Surrogate-model predictions for materials that may not exist.

Q: What does ML-r2SCAN give for YZn5Al7 [Imm2]?
A: The interband ε2 (0.75 eV) is 126.

Task: estimate the ML-r2SCAN result for LaNi2Au [Pmma].
Answer: interband ε2 (0.75 eV) 48.5

Q: What does ML-r2SCAN give for Mg6Ta9C2S4O [Fmm2]?
A: The interband ε2 (0.75 eV) is 23.5.

Task: estimate the ML-r2SCAN result for NpCo2Si3Ir6 [Pm].
Answer: interband ε2 (0.75 eV) 42.0

Q: What does ML-r2SCAN give for YBi2B4 [Pm-3m]?
A: The interband ε2 (0.75 eV) is 33.5.

Task: estimate the ML-r2SCAN result for Sc3Cu7B2 [P2].
Answer: interband ε2 (0.75 eV) 58

Q: What does ML-r2SCAN give for Au5AgGe2 [Immm]?
A: The interband ε2 (0.75 eV) is 58.

Task: estimate the ML-r2SCAN+rVV10 result for LaPr4As5 [C2/m].
Answer: interband ε2 (0.75 eV) 7.4

Q: What does ML-r2SCAN give for Sr2Pd4Zn3Sn [P-4m2]?
A: The interband ε2 (0.75 eV) is 54.

Q: What does ML-r2SCAN give for Sr2IrCu7 [P-4m2]?
A: The interband ε2 (0.75 eV) is 51.0.

Task: estimate the ML-r2SCAN+rVV10 result for BaZr3Pd2 [C2/m].
Answer: interband ε2 (0.75 eV) 44.2

Task: estimate the ML-r2SCAN result for La6Al2Sn12Pd3Rh [P-1].
Answer: interband ε2 (0.75 eV) 40.8

Q: What does ML-r2SCAN give for Sc2GaSi [P4/mmm]?
A: The interband ε2 (0.75 eV) is 29.0.

Task: estimate the ML-r2SCAN+rVV10 result for Sr2NiAs2 [C2/m].
Answer: interband ε2 (0.75 eV) 8.8

Q: What does ML-r2SCAN give for HfWFe4 [F-43m]?
A: The interband ε2 (0.75 eV) is 53.

Q: What does ML-r2SCAN give for SrPd3As [P4mm]?
A: The interband ε2 (0.75 eV) is 22.0.

Q: What does ML-r2SCAN give for NpCo [I4_1md]?
A: The interband ε2 (0.75 eV) is 61.

Q: What does ML-r2SCAN give for Sr2Ag2Sn [C2/m]?
A: The interband ε2 (0.75 eV) is 29.7.

Q: What does ML-r2SCAN give for Y2Au2Sn [P4/mbm]?
A: The interband ε2 (0.75 eV) is 42.0.

Q: What does ML-r2SCAN give for Y3Pd8Zn3 [C2/m]?
A: The interband ε2 (0.75 eV) is 52.

Task: estimate the ML-r2SCAN result for Pu2SeS [P6_3/mmc].
Answer: interband ε2 (0.75 eV) 33.4

Task: estimate the ML-r2SCAN result for Sr3Ti2Ga7 [R-3m].
Answer: interband ε2 (0.75 eV) 41.3

Q: What does ML-r2SCAN give for La2Y2Pt3 [I2_13]?
A: The interband ε2 (0.75 eV) is 52.

Q: What does ML-r2SCAN give for Nb6RuPd [Pm-3]?
A: The interband ε2 (0.75 eV) is 89.

Q: What does ML-r2SCAN give for HfZr2Pt4P4 [P6/mmm]?
A: The interband ε2 (0.75 eV) is 32.1.

Task: estimate the ML-r2SCAN result for Y2Mg2Zr3Rh10 [Imm2].
Answer: interband ε2 (0.75 eV) 56

Q: What does ML-r2SCAN give for MgAu [Cmcm]?
A: The interband ε2 (0.75 eV) is 43.3.

Q: What does ML-r2SCAN+rVV10 give for CaZn3CrSnP5 [P-3m1]?
A: The interband ε2 (0.75 eV) is 4.69.

Task: estimate the ML-r2SCAN+rVV10 result for NiAgZnBi2 [R3m].
Answer: interband ε2 (0.75 eV) 44.0

Q: What does ML-r2SCAN give for La2V6NiSnOs2 [P4/nmm]?
A: The interband ε2 (0.75 eV) is 47.6.

Q: What does ML-r2SCAN give for Sr14La7Cd3 [Fm-3m]?
A: The interband ε2 (0.75 eV) is 45.8.

Q: What does ML-r2SCAN give for LaNi2Pt9 [R-3m]?
A: The interband ε2 (0.75 eV) is 77.